Surrogate-model predictions for known or invented materials (not first-principles results).

[ML-r2SCAN+rVV10] Sr2CaInO (P4/mmm, No. 123): imaginary part of the interband dielectric function at 1.5 eV = 6.0
[ML-r²SCAN] BaZr2Ga5 (Immm): cohesive energy per atom = 4.0 eV per atom
[ML-r²SCAN] NaYMgTeSe2 (R3m, No. 160): shear wave velocity = 2.2 km/s
[ML-r²SCAN] Sr2MgWN4 (Pmmn, No. 59): effective electron mass in the c direction = 1.2 m₀
[ML-r2SCAN+rVV10] Bi2Se2S (R3m, No. 160), at 300 K: lattice thermal conductivity at a grain size of 100 nm = 1.4 W/mK
[ML-DD-RSH-CAM] ordered CdSn0.5Ge0.5P2 (I-4, No. 82), Li atom occupying a Cd lattice site (Li_Cd) (remark: further charges may be stable): (0/-) charge transition level below the CBM = 1.4 eV
[ML-r2SCAN+U and HSE06] CrMgO4 (Cmcm, No. 63): band strength A of the most intense IR absorption = 1031 km/mol
[ML-r²SCAN] TiCuZn4 (P6/mmm, No. 191): TD = 381 K